Values estimated by a neural network for known or invented materials

Ge(111) with an Yb overlayer by ML-r2SCAN with HSE06 band edges (remark: this method failed a lab check) → n-type Schottky barrier 0.41 eV
InGeAsS [P63mc, no. 186], vacant sulfur site, in the growth regime where the defect forms most readily by ML-r2SCAN+rVV10 with HSE06 band edges (remark: further charges may be stable) → midgap formation energy 1.31 eV